Machine-learning estimates, not calculations

| Compound | Space group | Case | Method | Remark | Result |
|---|---|---|---|---|---|
| 4H-carborundum | No. 186 | Si_{C}-F_{Si} associate | ML-estimated DFT-HSE06 | - | association energy (positive means attraction) for (F_{Si}–Si_{C})⁺¹ formed from F_{Si}⁺¹ + Si_{C}⁰ 2.64 eV |
| ceria (CeO2) | Fm-3m | Ce on O's site next to interstitial H | estimated DFT-HSE06 | - | association energy (positive means attraction) for (Ce_{O}–H_{i})⁺¹ formed from Ce_{O}⁰ + H_{i}⁺¹ 0.75 eV |
| beta-gallia | No. 12 | Cl_{i}-W_{Ga} associate | surrogate DFT-HSE06 | - | association energy (positive means attraction) for (W_{Ga}–Cl_{i})⁺¹ formed from W_{Ga}⁺¹ + Cl_{i}⁰ 0.54 eV |
| h-BN | P63/mmc | N on B's site next to S on N's site | ML-DFT-HSE06 | - | association energy (positive means attraction) for (N_{B}–S_{N})⁺² formed from N_{B}⁺¹ + S_{N}⁺¹ -0.45 eV |
| β-trisilicon tetranitride | - | Na_{i}-B_{Si} associate | estimated DFT-HSE06 | shallow levels aren't counted | charge-state transition level (0/-2) referenced to the VBM 5.39 eV |
| aluminium oxide | No. 12 | interstitial Cr (Cr_{i}) diffusion, θ-phase, q=+1 | surrogate DFT-HSE06 | - | migration barrier 0.42 eV |
| gallium(III) arsenide | No. 216 | C–vacancy pair moving on the As sublattice, zinc-blende, q=-2 | estimated DFT-r2SCAN | - | migration barrier 2.54 eV |
| zinc-blende AlAs | F-43m | W on Al's site next to interstitial Li | surrogate DFT-HSE06 | - | association energy (positive means attraction) for (W_{Al}–Li_{i})⁺² formed from W_{Al}⁺¹ + Li_{i}⁺¹ -0.15 eV |
| diamond cubic elemental silicon | No. 227 | O_{i}-Co_{i} associate | ML-predicted DFT-HSE06 | - | association energy (positive means attraction) for (Co_{i}–O_{i})⁺¹ formed from Co_{i}⁺¹ + O_{i}⁰ 0.41 eV |
| rocksalt magnesia | - | Li_{Mg}-C_{O} associate | surrogate DFT-HSE06 | shallow levels aren't counted | charge-state transition level (+3/+1) referenced to the VBM 2.2 eV |
| ZnO | P63mc | Ni migration by the interstitial mechanism, wurtzite, charge +3 | ML-DFT-r2SCAN | - | migration barrier 0.82 eV |
| zincblende zinc(II) sulfide | No. 216 | C_{i}-Sn_{Zn} associate | ML-estimated DFT-HSE06 | - | association energy (positive means attraction) for (Sn_{Zn}–C_{i})⁺² formed from Sn_{Zn}⁺² + C_{i}⁰ 0.53 eV |